Formula; Space group; Method; Result
BeMn₂O₃; Cmc2₁; ML-r2SCAN shifted to the HSE06 gap; ideal PCE at 0.5 μm absorber thickness (direct transitions only) 1.9 %
P-62m Pd2Si(11-21) on Cmcm BaPd(010); -; ML-r2SCAN+rVV10; ΔΦ (Pd₂Si relative to BaPd) 2.84 eV
BaInNiO₄; I4mm; ML-r²SCAN; modulus of elasticity 155 GPa
Sr2BaO3; Cmc21; ML-r²SCAN; energy offset between the first and second valence bands 0.011 eV